Surrogate-model predictions

ML-estimated r²SCAN+rVV10 gives CoGe$_{2}$(110) with a Cu$_{3}$Ge(100) overlayer an ideal work of separation (W$_{sep}$) of 2.3 J/m^2. ML-estimated r²SCAN+rVV10 predicts that R-3m BaSiF6(11-20) on R-3 CrGeTe3(0001) has an ideal work of separation (W$_{sep}$) of 0.2 J/m^2. ML-estimated r²SCAN+rVV10 gives InP(110) with a Fe$_{3}$Al$_{2}$Si$_{4}$(010) overlayer (remark: this method failed a lab check: work of separation) an ideal work of separation (W$_{sep}$) of 1.7 J/m^2. ML-estimated r²SCAN+rVV10 predicts that ZnCr$_{2}$O$_{4}$(111) with a TiSe$_{2}$(0001) overlayer (remark: this method failed a lab check: work of separation) has an ideal work of separation (W$_{sep}$) of 0.4 J/m^2. ML-estimated r²SCAN+rVV10 gives Ba$_{2}$ZnAs$_{2}$(010) with a Zr$_{2}$Se(110) overlayer (remark: this method failed a lab check: work of separation) an ideal work of separation (W$_{sep}$) of 1.2 J/m^2. ML-estimated r²SCAN+rVV10 gives V(110) with an YB$_{12}$(110) overlayer an ideal work of separation (W$_{sep}$) of 6 J/m^2. ML-estimated r²SCAN+rVV10 gives cubic RuTe2(100) with a rhombohedral LiCoO2(10-14) overlayer an ideal work of separation (W$_{sep}$) of 0.6 J/m^2. ML-estimated r²SCAN+rVV10 predicts that bcc W(110) with a Lu(10-11) overlayer has an ideal work of separation (W$_{sep}$) of 4 J/m^2.